# Predictions of a model fitted to DFT for materials that may not exist (not first-principles results)

| Formula | Space group | System | Method | Energy cost of swapping two nearby atoms [eV] |
|---|---|---|---|---|
| BaMg2 | P63/mmc | Ba and Mg on each other's sites, charge: 0 | ML-DFT-r2SCAN | 1.3 |
| Cr4Sb3 | Cm, #8 | one antimony and one chromium atom with their lattice sites swapped, charge: 0 | ML-DFT-r2SCAN | 2.5 |
| La2MnKAs2O2 | P-4m2 | K and Mn on each other's sites, charge: 0 | ML-DFT-r2SCAN | 2.4 |
| CGeO4 | P3121, #152 | one germanium and one carbon atom with their lattice sites swapped, charge: 0 | ML-DFT-r2SCAN | 2.1 |
| BaLiSb | P63/mmc, #194 | one lithium and one barium atom with their lattice sites swapped, charge: 0 | ML-r2SCAN+rVV10 | 2.7 |
| MnTe | P63mc | Te and Mn on each other's sites, charge: 0 | ML-r2SCAN+rVV10 | 5.4 |
| CuLa2O4 | P4/ncc, #130 | one lanthanum and one copper atom with their lattice sites swapped, charge: 0 | ML-DFT-r2SCAN | 3.2 |
| CoO | P63mc, #186 | one cobalt and one oxygen atom with their lattice sites swapped, charge: 0 | ML-r2SCAN+U | 11.8 |
| Cu2HfTeSe2 | C2/m | Se and Cu on each other's sites, charge: 0 | ML-r2SCAN+rVV10 | 3.5 |
| P4Zn3Zr8 | P63/mcm, #193 | one zinc and one zirconium atom with their lattice sites swapped, charge: 0 | ML-DFT-r2SCAN | 2.6 |
| Pa3Pt | Pm-3m, #221 | one protactinium and one platinum atom with their lattice sites swapped, charge: 0 | ML-DFT-r2SCAN | 1.2 |
| Ca3S8SnSr3 | R-3m, #166 | one strontium and one sulfur atom with their lattice sites swapped, charge: 0 | ML-r2SCAN+rVV10 | 6.7 |